Surrogate-model predictions

According to ML-predicted HSE06 hybrid DFT, the (Cl_O–Crᵢ) defect complex in monoclinic zirconia (P2₁/c, no. 14) (remark: shallow levels aren't counted) has a donor ionization energy (+/0) of 0.72 eV.
According to ML-predicted HSE06 hybrid DFT, the (Mg_Hf–Kᵢ) defect complex in baddeleyite-type hafnium oxide has an Eb for Mg_Hf[2-] + Kᵢ[+] -> (Mg_Hf–Kᵢ)[-] (isolated defects minus complex) of 1.27 eV.
According to ML-estimated HSE06 hybrid DFT, the (Sr_B–Y_B) defect complex in h-boron nitride has an Eb for Sr_B[+] + Y_B[0] -> (Sr_B–Y_B)[+] (isolated defects minus complex) of 1.92 eV.
According to ML-HSE06 hybrid DFT, the (B_Al–V_Al) defect complex in alpha-alumina (R3̄c, no. 167) has an Eb for B_Al[+] + V_Al[+] -> (B_Al–V_Al)[2+] (isolated defects minus complex) of 0.92 eV.
At the surrogate HSE06 hybrid DFT level, Ge on Si's site next to I on Si's site in 4H-SiC (P63mc) shows an Eb for Ge_Si[0] + I_Si[0] -> (Ge_Si–I_Si)[0] (isolated defects minus complex) of -0.05 eV.
At the ML-estimated HSE06 hybrid DFT level, La on Ga's site next to W on Ga's site in zinc-blende GaAs (F-43m) shows an Eb for La_Ga[0] + W_Ga[2+] -> (La_Ga–W_Ga)[2+] (isolated defects minus complex) of 0.11 eV.
At the estimated HSE06 hybrid DFT level, the (Al_Ce–Sn_Ce) defect complex in fluorite ceria shows an Eb for Al_Ce[-] + Sn_Ce[0] -> (Al_Ce–Sn_Ce)[-] (isolated defects minus complex) of 0.29 eV.
According to ML-HSE06 hybrid DFT, F on Si's site next to In on Si's site in diamond cubic Si (Fd-3m) has an Eb for F_Si[+] + In_Si[-] -> (F_Si–In_Si)[0] (isolated defects minus complex) of 1.94 eV.
According to estimated HSE06 hybrid DFT, Ga on the La site paired with a vanadium interstitial defect in rhombohedral perovskite lanthanum aluminate has an Eb for Ga_La[-] + vanadiumᵢ[0] -> (Ga_La–vanadiumᵢ)[-] (isolated defects minus complex) of 2.23 eV.
According to ML-HSE06 hybrid DFT, the (Hf_Ga–Naᵢ) defect complex in wurtzite gallium nitride has an Eb for neutral defects (isolated defects minus complex) of -0.38 eV.
At the ML-predicted HSE06 hybrid DFT level, the (N_O–Clᵢ) defect complex in hexagonal germanium dioxide (remark: shallow levels aren't counted) shows a (0/-) CTL below the CBM of 0.71 eV.
At the surrogate HSE06 hybrid DFT level, N on C's site next to Te on C's site in C (Fd-3m) shows an Eb for N_C[+] + Te_C[0] -> (N_C–Te_C)[+] (isolated defects minus complex) of 3.15 eV.
According to ML-HSE06 hybrid DFT, La on In's site next to interstitial Mn in bixbyite In2O3 (Ia-3) (remark: shallow levels aren't counted) has a (+/0) CTL above the VBM of 2.53 eV.
According to ML-HSE06 hybrid DFT, the (Hᵢ–Nᵢ) defect complex in 2H-aluminum nitride (remark: shallow levels aren't counted) has a (2-/4-) CTL above the VBM of 5.58 eV.
According to surrogate HSE06 hybrid DFT, the (Cd_B–Sr_B) defect complex in cubic boron arsenide has an Eb for Cd_B[-] + Sr_B[0] -> (Cd_B–Sr_B)[-] (isolated defects minus complex) of 0.33 eV.
At the ML-estimated HSE06 hybrid DFT level, the (Ca_Si–O_N) defect complex in β-silicon nitride shows an Eb for EF at midgap (isolated defects minus complex) of 2.88 eV.